BaZr3O4Cl6 (Fm-3m) was studied in ML-r²SCAN, where its static dielectric constant κ equals 12.8.
Within ML-r²SCAN, Na3Tm2InSe6 (C2/m) (remark: without LO-TO splitting) is found to have a top zone-centre optical mode of 206 cm⁻¹.